Estimates for ideal, clean interfaces

* Zr5Te6 (11-20)/tantalum (110) stack: surrogate r²SCAN+rVV10 ideal work of separation 2.82 J m⁻²
* terbium monotelluride (100)/Ir3Si (001) stack: surrogate r²SCAN+rVV10 ideal work of separation 2.88 J m⁻²